Machine-learning estimates for real and hypothetical materials

film of ZrS2(0001) on CuGaS2(110) by ML-r2SCAN+rVV10 (remark: this method failed a lab check) => work of separation 0.26 J/m²
yttrium aluminum telluride (YAlTe3) (Pnma), (001) surface by ML-r2SCAN+D4 => ionization energy 5.52 eV
Ag-Pd-Au compound AgPd2Au (Pmmn), (011) surface by ML-r2SCAN+rVV10 => work function 5.01 eV
film of TiSi(210) on Yb(100) by ML-r2SCAN+rVV10 (remark: this method failed a lab check) => work of separation 2.01 J/m²
Hg3S2I2 (I2_13) by ML-HSE06 => electronic permittivity 5.64
SrY2Si2O7F2 (P-1), fluorine vacancy (V_F) by ML-r2SCAN with HSE06 band edges (remark: further charges may be stable) => transition level above valence band (+1/0) 5.42 eV
Sr2ZnPtO6 (P21/c) by ML-r2SCAN => plasma frequency 1.37 eV
potassium mercury antimonide (K4HgSb2) (R-3m) by ML-r2SCAN+rVV10 => bulk modulus 14.4 GPa
strontium mercury bismuth nitride (Sr5HgBi4N2) (P4/mmm), (112) surface by ML-r2SCAN+rVV10 => work function 3.22 eV
thallium scandium chromium selenide (Tl3Sc2CrSe6) (C2/m) by ML-r2SCAN+rVV10 => bulk modulus 49.1 GPa
amorphous Nb68N26O6 at 2.511 g/cm³ by ML-r2SCAN+rVV10 (remark: a learned potential made the glass) => formation energy -0.67 eV/atom
AgY(CO3)F2 (Pnma) by ML-HSE06 => electronic permittivity 2.76
Mg3BeHg2Se6 (R3), Mg migration by the interstitial mechanism, charge: 2, path: the easiest by ML-HSE06 on a learned potential's paths => migration barrier 0.75 eV
ScCr2Mo2O3F9 (R32) by ML-r2SCAN+U => shear modulus 41.1 GPa
CaNiGeBi3H2S9 (P1) by ML-r2SCAN => energy of formation -0.61 eV/atom
amorphous ZrO2 with a crystalline Cu3Lu overlayer, with 7 O/nm² at the interface by ML-r2SCAN (remark: a learned potential made the glass; this method failed a lab check) => effective work function 3.89 eV